Approximate values from a learned model (not first-principles results):

* monoclinic NaN3Se2F4 (P21/c): ML-r²SCAN shifted to the HSE06 gap birefringence at long wavelengths 0.242
* Sr3TiAs4Pd3 (P3m1): ML-r²SCAN+rVV10 reflectance (550 nm) 38.9 %